Surrogate-model predictions

Q: What does ML-estimated r²SCAN+rVV10 give for Pm-3m TmAu(110) on a Pmmn Ag3Sn(100) substrate?
A: The ideal work of separation is 2.1 J/m^2.

Q: What does ML-estimated r²SCAN+rVV10 give for the Sr(111)/RhSi(110) (FeSi type) interface (remark: this method has passed no lab check, and failed one on pairs that react)?
A: The ideal work of separation is 2.22 J/m^2.

Task: estimate the ML-estimated r²SCAN+rVV10 result for P63/mmc Re(10-10) on P63mc ZnO(11-20) (remark: this method failed a lab check: work of separation).
Answer: ideal work of separation 2.3 J/m^2

Task: estimate the ML-estimated r²SCAN+rVV10 result for C2/m CuAl(11-2) on a P-4m2 CdZnTe2(100) [zincblende (110)] substrate (remark: this method failed a lab check: work of separation).
Answer: ideal work of separation 1.02 J/m^2

Task: estimate the ML-estimated r²SCAN+rVV10 result for Pnma ZrPtGe(100) on a Fm-3m Cu(100) substrate.
Answer: ideal work of separation 3.17 J/m^2

Task: estimate the ML-estimated r²SCAN+rVV10 result for P42/mnm V8N(110) on a P42/mnm MgH2(110) substrate (remark: this method failed a lab check: work of separation).
Answer: ideal work of separation 2.6 J/m^2

Q: What does ML-estimated r²SCAN+rVV10 give for I4/mmm Ba4As2O(001) on F-43m ZnS(110)?
A: The ideal work of separation is 1.05 J/m^2.

Q: What does ML-estimated r²SCAN+rVV10 give for Im-3m Cs(111) on P-6m2 WN(0001)?
A: The ideal work of separation is 1.93 J/m^2.